orthorhombic Ca₂Si(011) deposited on rhombohedral BiAlO₃(112̄0) by ML-r2SCAN+rVV10 with HSE06 band edges -> valence-band edge of Ca₂Si above that of BiAlO₃ 3.17 eV
rhombohedral KDyS₂(101̄4) deposited on hexagonal MoS₂(0001) by ML-r2SCAN+rVV10 with HSE06 band edges (remark: 4f levels left out) -> valence-band edge of KDyS₂ above that of MoS₂ 0.15 eV
tetragonal SnO(001) deposited on orthorhombic ZnGeN₂(010) by ML-r2SCAN+rVV10 with HSE06 band edges -> valence-band edge of SnO above that of ZnGeN₂ 1.51 eV
orthorhombic Sb₂Se₃(100) deposited on rhombohedral La₄Ti₃O₁₂(101̄4) by ML-r2SCAN+rVV10 with HSE06 band edges -> valence-band edge of Sb₂Se₃ above that of La₄Ti₃O₁₂ 1.71 eV